A fitted model's guesses (not calculations).

1. interface between W<sub>2</sub>B and α-Ga<sub>2</sub>O<sub>3</sub>(0001): ML-r2SCAN with HSE06 band edges (remark: this method failed a lab check) n-SBH 0.56 eV
2. melt-quenched amorphous S<sub>64</sub>As<sub>27</sub>Mg<sub>9</sub>: ML-r2SCAN with HSE06's shift (remark: a learned potential made the glass; this method failed a lab check) estimated Tauc gap energy E<sub>T</sub> 2.32 eV
3. ScH2 on F-terminated diamond(001): ML-DFT-r2SCAN interfacial energy γ -3.04 J/m2
4. Li2Cu2(P2O7)F2 [C2/c]: ML-PBEsol+U high-frequency dielectric constant ε<sub>∞</sub> 3.04
5. Ga<sub>4</sub>Ag<sub>29</sub>BTe<sub>4</sub>Se<sub>18</sub> [Pmmn, no. 59]: ML-DFT-r2SCAN average lattice thermal conductivity κ<sub>L</sub> at 300 K without isotope scattering (Boltzmann transport equation, r2SCAN) 0.274 W m⁻¹ K⁻¹
6. Ba4NiSbO8 [C2], (30-2) surface: ML-r2SCAN+U+rVV10 surface energy σ 0.98 J/m2
7. melt-quenched amorphous Sc<sub>2</sub>O<sub>3</sub>-P<sub>2</sub>O<sub>5</sub> (molar ratio 85:15): ML-r2SCAN with HSE06's shift (remark: a learned potential made the glass; this method failed a lab check) estimated Tauc gap energy E<sub>T</sub> 5.56 eV
8. Cmcm Ta<sub>3</sub>N<sub>5</sub>(110) covered by I4/m Hf<sub>5</sub>Te<sub>4</sub>(110): ML-r2SCAN+rVV10 (remark: this method failed a lab check) work of interfacial separation 1.30 J/m2
9. β-(Al<sub>x</sub>Ga<sub>1−x</sub>)<sub>2</sub>O<sub>3</sub> (x = 0.25)/β-InGaO<sub>3</sub> interface (substrate: β-Ga<sub>2</sub>O<sub>3</sub>(010)): an ML model of a dielectric-dependent hybrid + SOC (remark: this method failed a lab check) conduction band offset ΔE<sub>c</sub> (positive if lower in β-Al<sub>0.5</sub>Ga<sub>1.5</sub>O<sub>3</sub>) -1.32 eV
10. PdN [Fm-3m, no. 225]: ML-r2SCAN, quasi-harmonic to first order average linear CTE at 300 K (r2SCAN) 8.9 ×10⁻⁶ K⁻¹
11. MgIn4Se7 [Pmn21], (100) surface: ML-DFT-r2SCAN valence band maximum below the vacuum level 6.02 eV
12. Sc<sub>3</sub>PTe<sub>2</sub> [R-3m, no. 166], (01-12)-oriented surface: ML-RPBE DFT-RPBE adsorption energy E<sub>ads</sub> of O -1.84 eV
13. LuBi<sub>11</sub>W<sub>4</sub>Te<sub>4</sub>O<sub>42</sub> [P1, no. 1]: ML-r2SCAN+U shear modulus G 58 GPa
14. CuZn(110) on a MnP-structured NiGe(111) substrate: ML-r2SCAN+rVV10 (remark: this method failed a lab check) work of separation (WoS) 2.47 J/m2
15. CrI<sub>2</sub> [P4<sub>2</sub>/mnm, no. 136], (210)-oriented surface: ML-DFT-r2SCAN surface energy σ 0.10 J/m2
16. Li<sub>19</sub>LuTi<sub>6</sub>O<sub>23</sub> [C2/c, no. 15], temperature: 300: ML-DFT-r2SCAN average lattice thermal conductivity κ<sub>L</sub> at 300 K without isotope scattering (Boltzmann transport equation, r2SCAN) 3.5 W m⁻¹ K⁻¹